All results below come from a machine-learned surrogate that estimates what the named method would give; none is a calculation or measurement. Some random noise has been added.

The estimated r2SCAN+rVV10 functional places the relaxed work of separation (cost per unit area of detaching the film, with the impurity on the more favourable face) for B-type pentoxide-type Nb2O5(111) coated with Ag(111), with 2.0 atoms/nm² of C at the boundary (remark: this method failed a lab check: a work of adhesion's change between two substrates) at about 0.8 J/m2.
If you need the relaxed work of adhesion for TiN(001) on CrB-type VB(111) with F at 2.9 atoms per nm² trapped beneath the film (remark: not checked against measurements), estimated r2SCAN gives 0.72 J/m2.
For a system consisting of the Ag(001)-on-MgF2(100) (rutile structure) interface carrying F impurities at 1.2e15 cm⁻² (remark: this method failed a lab check: a work of adhesion's change between two substrates), the estimated r2SCAN+rVV10 relaxed work of separation is about 1.0 J/m².
The estimated r2SCAN result for the relaxed interfacial work of separation of the Sb(0001)/Hf-ended aluminium diboride-type HfB2(0001) interface with 13.7 N atoms per square nanometre (remark: not checked against measurements) is 0.0 J/m2.
Applied to Ga(010) bonded to TiO2(110) (rutile structure) with an amount of S equivalent to 0.56 ML in between (remark: not checked against measurements), estimated r2SCAN gives the relaxed separation work as 0.63 J/m2.
The estimated r2SCAN+rVV10 data give the relaxed film-substrate work of separation for a film of In(101) on molybdenum disilicide-type WSi2(001) with H at 1.22 monolayer coverage at the interface (remark: this method has passed no lab check, and failed one on pairs that react) as 0.9 J/m2.
In the case of Ru(0001) on Nb2O5(111) (B-type pentoxide structure) with O at 0.88 monolayer coverage between them (remark: not checked against measurements), the work of separation (relaxed, with the impurity staying on whichever surface gives the lower energy) from estimated r2SCAN is 0.1 J/m².
Here the work of separation (relaxed separated slabs minus the joined interface, per unit area, with the impurity on its preferred side) for Pb(111) in contact with YF3(111) (β-YF3 structure) across an interface containing C at an areal density of 8.4 nm^-2 (remark: not checked against measurements) is given by estimated r2SCAN as 0.13 J/m2.
